Within ML-r2SCAN, the (30-1) surface of Sr2Sc2Se5 [Cc] is found to have a surface formation energy of 0.56 J/m^2.